Estimates, from a fitted model

For each compound: ML-estimated characteristic Debye temperature [K]; ML-estimated volume per atom V₀ [Å³ per atom]; ML-estimated Young's modulus [GPa]
TaTiNiPd: 240, 14.8, 140
Eu2 Pt2 Si5: 305, 18.5, 147
Ca1 Li2 O8 Se2: 378, 12.9, 65
Re2 Te8 Yb4: 155, 29, 52
Gd1.13La0.87Ni7: 306, 14.8, 140
KAs2Ir2 (I4/mmm): 206, 21, 81
YAl7Au3: 349, 17.7, 146
O1 Re1 Si1: 440, 12.4, 311